Estimated by a model fitted to DFT

beta-Ga2O3, magnesium-copper pair (Mg_{Ga}–Cu_{Ga}) by ML-estimated HSE06 hybrid DFT → pairing energy (neutral defects, > 0 is attractive) 0.48 eV
HfO2 [Pca21], interstitial Cr next to interstitial Cr by ML-estimated HSE06 hybrid DFT → pairing energy (Fermi level at the conduction band minimum, > 0 is attractive) -0.16 eV
monoclinic ZrO2 [P21/c], Al on Zr's site next to interstitial Mn by surrogate HSE06 hybrid DFT → pairing energy (neutral defects, > 0 is attractive) 3.68 eV
C [Fd-3m, no. 227], carbon-gold pair (C_{i}–Au_{C}) by ML-estimated HSE06 hybrid DFT (remark: shallow levels aren't counted) → trap depth E_c − E_t (0/-) 2.58 eV
α-Al2O3 [R-3c], Ge on Al's site next to P on O's site by ML-predicted HSE06 hybrid DFT (remark: shallow levels aren't counted) → trap level E_t − E_v (6+/4+) 0.25 eV
rhombohedral LaAlO3 [R-3c, no. 167], cadmium-arsenic pair (Cd_{Al}–As_{O}) by ML-estimated HSE06 hybrid DFT (remark: shallow levels aren't counted) → trap level E_t − E_v (4+/2+) 1.46 eV
ordered zinc blende Si0.5Ge0.5, zinc hopping between interstitial positions, q=+1 by estimated HSE06 hybrid DFT → migration barrier 0.5 eV
indium gallium zinc oxide (InGaZnO4) [P2/m, no. 10], sodium-arsenic pair (Na_{i}–As_{Ga}), compositionally ordered alloy by ML-estimated HSE06 hybrid DFT → pairing energy (As_{Ga}⁰ + Na_{i}⁺ → (As_{Ga}–Na_{i})⁺, > 0 is attractive) 0.2 eV